Approximate values from a learned model for materials that may not exist (not simulated directly).

interface of In0.25Al0.125Ga0.625As with Si (substrate: Si0.8125Ge0.1875(110)) by ML-HSE06 + spin-orbit coupling (remark: this method failed a lab check) -> valence band step from the second layer to the first layer 0.53 eV
GaNbMoO7 [Pna21] by ML-r²SCAN+rVV10 -> predicted Eg 2.54 eV
amorphous Sb24Ge18Ga4Se54 by ML-r²SCAN+D3 (remark: a learned potential made the glass) -> predicted band gap Eg excluding band-tail states 1.45 eV
Sc3PdP2 [C2] by ML-r²SCAN -> plasma frequency 1.91 eV